ML-r2SCAN+rVV10 with HSE06 band edges predicts that Os(0001) on TeO2(101) has an electron Schottky barrier of 2.0 eV. ML-r2SCAN+rVV10 with HSE06 band edges gives Bi(0001) on BaO-terminated BaZrO3(001) an electron Schottky barrier of 2.8 eV. ML-r2SCAN+rVV10 with HSE06 band edges gives Ni(001) on PbF2(111) an electron Schottky barrier of 2.4 eV. ML-r2SCAN+rVV10 with HSE06 band edges gives K(110) on YTaO4(−111) (M′-fergusonite structure) an electron Schottky barrier of 0.5 eV. ML-r2SCAN+rVV10 with HSE06 band edges gives Pt(111) on Mg2SiO4(100) an electron Schottky barrier of 4.3 eV. ML-r2SCAN+rVV10 with HSE06 band edges predicts that RuAl(110) on YTaO4(−111) has an electron Schottky barrier of 1.9 eV. ML-r2SCAN+rVV10 with HSE06 band edges predicts that Co(0001) on ZnF2(110) has an electron Schottky barrier of 1.7 eV. ML-r2SCAN+rVV10 with HSE06 band edges predicts that Y(0001) on Si2N2O(010) has an electron Schottky barrier of 3.3 eV. ML-r2SCAN+rVV10 with HSE06 band edges gives Al(111) on ZnGa2O4(001) an electron Schottky barrier of 0.2 eV. ML-r2SCAN+rVV10 with HSE06 band edges gives Mo(110) on WO3(−101) an electron Schottky barrier of -0.1 eV. ML-r2SCAN+rVV10 with HSE06 band edges predicts that Pt(111) on diamond-type C(001) has an electron Schottky barrier of 4.5 eV. ML-r2SCAN+rVV10 with HSE06 band edges gives In(101) on YAlO3(001) an electron Schottky barrier of 3.2 eV. ML-r2SCAN+rVV10 with HSE06 band edges predicts that Ta(110) on TeO2(101) has an electron Schottky barrier of 1.7 eV. ML-r2SCAN+rVV10 with HSE06 band edges predicts that Os(0001) on Ta2O5(100) has an electron Schottky barrier of 1.3 eV. ML-r2SCAN+rVV10 with HSE06 band edges predicts that Ni(111) on Mg2SiO4(100) has an electron Schottky barrier of 3.6 eV. ML-r2SCAN+rVV10 with HSE06 band edges predicts that NiAl(110) on layered boron nitride-type BN(0001) has an electron Schottky barrier of 3.7 eV. ML-r2SCAN+rVV10 with HSE06 band edges gives Os(0001) on La-ended La2SiO5(010) (X1 oxyorthosilicate structure) an electron Schottky barrier of 2.7 eV. ML-r2SCAN+rVV10 with HSE06 band edges predicts that Pb(111) on C(001) (diamond structure) has an electron Schottky barrier of 4.4 eV. ML-r2SCAN+rVV10 with HSE06 band edges predicts that Tl(0001) on LaInO3(010) has an electron Schottky barrier of 1.7 eV. ML-r2SCAN+rVV10 with HSE06 band edges gives Os(0001) on SrO(001) (rock salt structure) an electron Schottky barrier of 2.8 eV. ML-r2SCAN+rVV10 with HSE06 band edges gives Ru(0001) on BeAl2O4(100) an electron Schottky barrier of 5.3 eV. ML-r2SCAN+rVV10 with HSE06 band edges predicts that Hf(0001) on ScPO4(100) (zircon structure) has an electron Schottky barrier of 1.7 eV. ML-r2SCAN+rVV10 with HSE06 band edges predicts that CuPd(110) on BiOCl(001) has an electron Schottky barrier of 0.0 eV. ML-r2SCAN+rVV10 with HSE06 band edges gives Nb(110) on diamond-type C(111) an electron Schottky barrier of 4.0 eV.